Estimates for ideal, clean interfaces

1. I4/mmm In(110) on Fd-3m LaPt2(111): ML-r2SCAN+rVV10 work per unit area to separate the interface into two free surfaces 2.28 J/m^2
2. YGe(111) on a Mo2C(101) substrate: ML-r2SCAN+rVV10 work per unit area to separate the interface into two free surfaces 3.22 J/m^2
3. interface between Na(110) and C49-type TiSi2(111): ML-r2SCAN+rVV10 (remark: this method has passed no lab check, and failed one on pairs that react) reversible work per unit area to separate the interface into two free surfaces 1.21 J/m^2
4. SrTl(110) on an AgCoO2(10-10) substrate: ML-r2SCAN+rVV10 (remark: this method failed a lab check: work of separation) work per unit area to separate the interface into two free surfaces 1.57 J/m^2